# Output of a DFT surrogate for known or invented materials

compound, theory, remark, result
Hf2Cu deposited on InAs(100), ML-r2SCAN with HSE06 band edges, this method failed a lab check, electron barrier height -0.5 eV
trigonal HfS2(0001) covered by cubic MgSe2(100), ML-r2SCAN+rVV10, this method failed a lab check, interfacial work of separation 0.2 J m-2